formula  theory  interface energy [J/m²]
W5Si3/c-BN(110) contact  ML-r²SCAN  3.94
ZrOs/InAlAs2(001) contact  ML-r²SCAN  0.55
Nb4N5 on Ge(111)  ML-r²SCAN  1.58
CaAl2/Cd2SeTe(110) contact  ML-r²SCAN  -0.66
ZrRu/β-Ga2O3(100) contact  ML-r²SCAN  -2.05
VZn3 on AlGaN2(10-10)  ML-r²SCAN  1.64
Zr3Ir/InAlAs2(001) contact  ML-r²SCAN  -0.35
CoSi/AlGaSb2(110) contact  ML-r²SCAN  1.46